Machine-learning estimates, not calculations

When Sn on C's site next to interstitial O in 4H-SiC (P63mc) is calculated with ML-HSE06, the E_bind (EF at midgap, positive means attraction) is 0.35 eV.
We ran surrogate HSE06 on the Ti-W pair (Ti(Hf)–W(Hf)) in monoclinic hafnium(IV) oxide (remark: shallow levels aren't counted) and found that its E(−2/−1) - E_VBM is 5.08 eV.
When the S-W pair (S(N)–W(Ga)) in gallium mononitride (GaN) is calculated with ML-predicted HSE06 (remark: shallow levels aren't counted), the E_CBM - E(+1/+2) is 1.05 eV.
We ran ML-estimated HSE06 on Te on O's site next to Zr on Si's site in alpha-quartz SiO2 (P3221) and found that its E_bind ((Te(O)-Zr(Si))^{×} from Te(O)^{×} + Zr(Si)^{×}, positive means attraction) is 0.49 eV.